Surrogate-model predictions

- Pm-3m AuZn(111) on F-43m AlSb(111)B: ML-r2SCAN+rVV10 (remark: this method failed a lab check: work of separation) separation work 1.82 J/m2
- CoGe (100)/KBrO3 (11-20) interface: ML-r2SCAN+rVV10 (remark: this method failed a lab check: work of separation) separation work 1.36 J/m2
- CuBr (111)A/MnTe (10-10) interface: ML-r2SCAN+rVV10 separation work 0.84 J/m2
- orthorhombic BaTiO3 (010)/RbCaF3 (110) interface: ML-r2SCAN+rVV10 separation work 1.13 J/m2
- Pt2Si (112)/BaCO3 (001) interface: ML-r2SCAN+rVV10 (remark: this method failed a lab check: work of separation) separation work 0.48 J/m2
- La(111) on KCl(001) (rock salt structure): ML-r2SCAN+rVV10 (remark: this method failed a lab check: a work of adhesion's change between two substrates) ideal work of separation (W_sep) 0.43 J/m2
- Ba3SnO (110)/trigonal GeO2 (10-10) interface: ML-r2SCAN+rVV10 (remark: this method failed a lab check: work of separation) separation work 2.15 J/m2
- CaS (100)/HfSiO4 (110) interface: ML-r2SCAN+rVV10 separation work 0.49 J/m2
- NbSe2 (0001)/VN (100) interface: ML-r2SCAN+rVV10 separation work 1.32 J/m2
- CoAl(110) on NaCl(001) (rock salt structure): ML-r2SCAN+rVV10 (remark: this method failed a lab check: a work of adhesion's change between two substrates) ideal work of separation (W_sep) 0.32 J/m2
- NbP (101)/Pd3P2S8 (0001) interface: ML-r2SCAN+rVV10 (remark: this method failed a lab check: work of separation) separation work 1.75 J/m2
- R-3m RbLaS2(10-14) on F-43m ZnSe(110): ML-r2SCAN+rVV10 separation work 0.44 J/m2